Estimated by a model fitted to DFT

* lead(001)/diamond-type carbon(110) interface: ML-predicted r2SCAN+rVV10 (remark: this method failed its lab check) reversible work per unit area to separate the interface into two free surfaces 1.84 J/m2